formula	space group	case	theory	remark	result
Ru5Ga4Ge	P4/mmm	neutral Ge vacancy, Ge-rich	ML-r2SCAN	-	energy of formation 1.83 eV
ScKTe$_{3}$	P-31m, no. 162	vacant Sc site	ML-r2SCAN+rVV10 with HSE06 band edges	further charges may be stable	(0/1−) level relative to the valence band maximum 0.40 eV
AcNb$_{3}$Al$_{3}$WC$_{7}$	P1, no. 1	-	ML-r2SCAN	-	heat of formation -0.32 eV per atom
RbBr$_{6}$Cl	P1, no. 1	-	ML-r2SCAN+rVV10	-	estimated band gap 1.98 eV
PdCu$_{2}$As	I4$_{1}$/amd, no. 141	interchange of one Cu atom and one Pd atom, charge: 0	ML-r2SCAN	-	antisite pair formation energy (nearby sites) 0.35 eV
TaNiB	Cmcm, no. 63	(111)-oriented surface	ML-r2SCAN	-	r2SCAN-calculated adsorption energy E$_{ads}$ for COOH -1.97 eV
crystalline Os$_{3}$YN$_{4}$ deposited on ZrO$_{2}$, with 7 O/nm² at the interface	-	-	ML-r2SCAN	a learned potential made the glass; this method failed a lab check	effective gate work function φ$_{m}$,eff 4.75 eV
Ba$_{3}$Sc(BO$_{3}$)$_{3}$	R-3, no. 148	-	ML-HSE06	-	estimated band gap 6.30 eV